# Learned estimates of DFT results for materials that may not exist (not first-principles results)

| compound | space group | case | functional | remark | result |
|---|---|---|---|---|---|
| Ir2AsO5 | P21/c, No. 14 | - | ML-DFT (r2SCAN) | without LO-TO splitting | maximum zone-center phonon frequency (no LO-TO splitting) 789 1/cm |
| Ta0.82La0.18O2.32 glass | - | - | ML-DFT (r2SCAN) | a learned potential made the glass | per-atom formation energy -3.00 eV atom⁻¹ |
| zinc cyanamide (110) [I-42d]/zirconia(001) [P42/nmc] | - | - | ML-r²SCAN+rVV10 | this method failed a lab check | work of separation per unit area 0.86 J m⁻² |
| Li2CrV(P2O7)2 | P1, No. 1 | - | ML-r²SCAN+U+rVV10 | - | enthalpy of formation -2.54 eV atom⁻¹ |
| Na3GaSb2 | Ibam, No. 72 | - | ML-r²SCAN+rVV10 | - | CBM effective mass 0.54 m0 |
| La3NiIr | P21/c, No. 14 | - | ML-DFT (r2SCAN) | - | bulk modulus 49.3 GPa |
| scandium bromide | R-3c, No. 167 | - | ML-DFT (r2SCAN) | without LO-TO splitting | maximum zone-center phonon frequency (no LO-TO splitting) 291 1/cm |
| Li2HgSnTe4 | I-42m, No. 121 | neutral tellurium vacancy (V_Te), Te-rich limit | ML-r²SCAN+rVV10 | - | defect formation energy 1.41 eV |